These calculated values have been blurred a little, so none is exact

{"compound": "cubic yttrium(III) oxide", "system": "Al incorporated on the Y sublattice", "method": "approximate HSE06", "(0/+) donor level above the valence band [eV]": 1.16}
{"compound": "HfO2", "space_group": "Pca21", "system": "Si on Hf's site next to Ta on Hf's site", "method": "approximate HSE06", "(+/2+) double donor level above the valence band [eV]": 1.17}
{"compound": "4H-carborundum", "system": "Cl incorporated on the C sublattice complexed with Al incorporated on the Si sublattice", "method": "approximate HSE06", "(0/+) donor level above the valence band [eV]": 2}
{"compound": "sapphire (aluminium oxide)", "system": "Si incorporated on the Al sublattice complexed with N incorporated on the O sublattice", "method": "approximate HSE06", "remark": "N_O–Si_Al(+4) may not be converged", "(3+/4+) transition level above the valence band [eV]": 0.68}